According to ML-r2SCAN and r2SCAN+rVV10, Cu$_2$Al$_2$Ge$_{11}$Se$_3$S$_{15}$ (P321, no. 150) has a high-frequency dielectric constant of 7.7.

At the ML-r2SCAN+rVV10 with HSE06 band edges level, MgTiO$_3$(0001)/ZnSiO$_3$(100) shows a valence band offset ΔE$_v$ (positive if lower in ZnSiO$_3$) of -0.1 eV.

At the ML-r2SCAN and r2SCAN+rVV10 level, LuBiSe$_3$ (R3m, no. 160) shows a static dielectric constant ε$_0$ of 27.

According to ML-r²SCAN, AgYSe$_2$ (P2$_1$2$_1$2$_1$, no. 19) has a static dielectric constant ε$_0$ of 17.

According to ML-r2SCAN with HSE06's shift, melt-quenched amorphous Zr$_{23.6}$Lu$_{7.8}$Al$_{3.9}$O$_{64.7}$ (remark: a learned potential made the glass; this method failed a lab check) has an estimated Tauc bandgap E$_g$ of 5.2 eV.

According to ML-r2SCAN+rVV10, a Ti(0001) coating on Mo-terminated Mo$_2$B(001) (remark: this method failed a lab check) has a reversible work per unit area to separate the interface into two free surfaces of 5.2 J/m².

According to ML-r²SCAN, SrCa2MgSi2O8 (P-3) has an isotopically pure average lattice thermal conductivity at 300 K (r2SCAN, BTE) of 2.8 W m⁻¹ K⁻¹.

According to ML-HSE, CaVO3F (P4/nmm) has an estimated band-gap energy of 3.2 eV.

According to ML-r²SCAN, MnGd$_6$La$_6$Po$_4$N (Amm2, no. 38) has a bulk modulus K of 50 GPa.

At the ML-r2SCAN+rVV10 level, melt-quenched amorphous SiAsTe (atomic ratio Si:As:Te = 27:22:51) (remark: a learned potential made the glass) shows a Young's modulus of 20 GPa.

At the ML-r2SCAN and PBEsol level, Gd$_2$Se$_2$Te (I4/mmm, no. 139) shows a static dielectric constant ε$_0$ of 27.

According to ML-r²SCAN, a PtSi/H-terminated diamond(100) Schottky contact has an interfacial energy per unit area (γ$_{int}$) of 1.5 J/m².